Q: What does ML-r²SCAN give for amorphous Hf40La31P29 oxide (remark: a learned potential made the glass)?
A: The dielectric constant κ (static) is 14.8.

Task: estimate the ML-r²SCAN result for glassy SiN (atomic ratio Si:N = 81:19, 2.583 g/cc) (remark: a learned potential made the glass).
Answer: dielectric constant κ (static) 17.0

Task: estimate the ML-r²SCAN result for glassy Zn-Ga-In-O (cation ratio Zn:Ga:In = 44:30:26) (remark: a learned potential made the glass).
Answer: dielectric constant κ (static) 13.4

Q: What does ML-r²SCAN give for glassy Zr-Sr-O-N (cation ratio Zr:Sr = 66:34, N/(N+O) = 0.58) (remark: a learned potential made the glass)?
A: The dielectric constant κ (static) is 21.7.

Task: estimate the ML-r²SCAN result for glassy Si–Sb–Te–Se (26 at.% Si, 22 at.% Sb, 35 at.% Te and 17 at.% Se) (remark: a learned potential made the glass).
Answer: dielectric constant κ (static) 15.7

Q: What does ML-r²SCAN give for glassy Si-B-O-N (cation ratio Si:B = 74:26, N/(N+O) = 0.44) (remark: a learned potential made the glass)?
A: The dielectric constant κ (static) is 5.25.

Q: What does ML-r²SCAN give for glassy C₃H (2.467 g/cc) (remark: a learned potential made the glass)?
A: The dielectric constant κ (static) is 9.8.

Q: What does ML-r²SCAN give for glassy InBSiOx (In:B:Si = 62:26:12) (remark: a learned potential made the glass)?
A: The dielectric constant κ (static) is 11.7.

Q: What does ML-r²SCAN give for amorphous Ga52Nb43Ag5 oxide (remark: a learned potential made the glass)?
A: The dielectric constant κ (static) is 15.1.

Task: estimate the ML-r²SCAN result for amorphous Lu86Al7Y7 oxide (remark: a learned potential made the glass).
Answer: dielectric constant κ (static) 15.1

Task: estimate the ML-r²SCAN result for amorphous La56Zr19W13Hf12 oxide (remark: a learned potential made the glass).
Answer: dielectric constant κ (static) 22.7

Task: estimate the ML-r²SCAN result for glassy Si-B-O-N (cation ratio Si:B = 76:24, N/(N+O) = 0.77) (remark: a learned potential made the glass).
Answer: dielectric constant κ (static) 7.02